Neural-network predictions for possibly hypothetical materials

Crystal, Space group, Functional, Direct contribution to the absorption coefficient at 589 nm [per μm]
Fr3Ge2Br4I3, Imm2, ML-r2SCAN+rVV10 shifted to the HSE06 gap, 10
CaSc2HfTe6, P-31m, ML-r2SCAN+rVV10 shifted to the HSE06 gap, 20
AlV6Fe4Ag2O22, C2/c, ML-r2SCAN+U shifted to the HSE06 gap, 4
Cu2MgTiS4, I-4, ML-r2SCAN shifted to the HSE06 gap, 1
Sr5P4, Cmce, ML-r2SCAN+rVV10 shifted to the HSE06 gap, 2
TbZnAsO, P4/nmm, ML-r2SCAN shifted to the HSE06 gap, 0
KPb5LuO12, C2/m, ML-r2SCAN+rVV10 shifted to the HSE06 gap, 0
K3PtSe3, C2/m, ML-r2SCAN+rVV10 shifted to the HSE06 gap, 17
K2PtBr6, P-1, ML-r2SCAN+rVV10 shifted to the HSE06 gap, 0
ScV2O6(NO3), Pna2_1, ML-r2SCAN shifted to the HSE06 gap, 0
SrCd3Bi4Se6O4, P3, ML-r2SCAN shifted to the HSE06 gap, 1
KNpCl6, C2/m, ML-r2SCAN+rVV10 shifted to the HSE06 gap, 0
K3AsS4Cl, P6_3mc, ML-r2SCAN shifted to the HSE06 gap, 0
Rb2Na2CeS4, C2/m, ML-r2SCAN+rVV10 shifted to the HSE06 gap, 0
Nd3PdGaS7, P6_3, ML-r2SCAN shifted to the HSE06 gap, 0
Cs3Mg2Cl7, P2, ML-r2SCAN+rVV10 shifted to the HSE06 gap, 0
CsLaZnSe3, Cmcm, ML-r2SCAN+rVV10 shifted to the HSE06 gap, 0
Ba3SeTe2, P-3m1, ML-r2SCAN+rVV10 shifted to the HSE06 gap, 0
Mo2SBr2, Cmcm, ML-r2SCAN+rVV10 shifted to the HSE06 gap, 5
Li4Ca3In2P2O13, P-1, ML-r2SCAN shifted to the HSE06 gap, 0
Zr8IrC3O24, P-1, ML-r2SCAN+rVV10 shifted to the HSE06 gap, 0
Rh(SH)S, R3m, ML-r2SCAN+rVV10 shifted to the HSE06 gap, 0
Rb4Mg3F10, I4/mmm, ML-r2SCAN shifted to the HSE06 gap, 0
CaHgSiS4, Ama2, ML-r2SCAN+rVV10 shifted to the HSE06 gap, 0
K2V3PoS6, P-62m, ML-r2SCAN shifted to the HSE06 gap, 24
Ni2Bi2O2S3, C2/m, ML-r2SCAN shifted to the HSE06 gap, 0
YSbO3, C2/c, ML-r2SCAN shifted to the HSE06 gap, 0
C8H14MnN4O6, P2_1, ML-r2SCAN+rVV10 shifted to the HSE06 gap, 0
Cs2Mg2Sn2Bi2Pb, Pnma, ML-r2SCAN shifted to the HSE06 gap, 48
Rb2H4MoO6, C2/c, ML-r2SCAN+rVV10 shifted to the HSE06 gap, 0
Ca2Sm2O5, Ima2, ML-r2SCAN shifted to the HSE06 gap, 0
N9H8O, P21/c, ML-r2SCAN+rVV10 shifted to the HSE06 gap, 0